Task: estimate the ML-HSE06 result for GeTa(AsO4)3 [R3c].
Answer: Δn 0.023

Task: estimate the ML-r2SCAN result for C10H11ClN2OS(1-10) surface [P-1, no. 2].
Answer: mean in-plane tensile surface stress 0.12 N/m

Task: estimate the ML-r2SCAN result for Al2Au3Ca2 [Cmcm, no. 63].
Answer: E_coh per atom 3.85 eV/atom

Q: What does ML-r²SCAN+U shifted to the HSE06 gap give for O4SrV2 [Pmmn, no. 59]?
A: The ideal solar cell efficiency η (thickness L = 0.5 μm, direct absorption) is 5.2 %.

Task: estimate the ML-r2SCAN result for AuCl2CsF6 [C2/m, no. 12].
Answer: shear wave velocity 1.105 km s⁻¹

Task: estimate the ML-r2SCAN result for Ge6PtTaY4 [P-3m1, no. 164].
Answer: Im ε_inter at ħω = 1.25 eV 25.2

Q: What does ML-r2SCAN give for In2MoO6 [Pnnm, no. 58]?
A: The estimated dE_g^dir/d ln V is -1.16 eV.

Task: estimate the ML-r2SCAN result for Ba3F4O16Sc4Sr9 [P422, no. 89] (at 300 K).
Answer: 50% quantile of the κL-weighted phonon frequency distribution 57.7 cm-1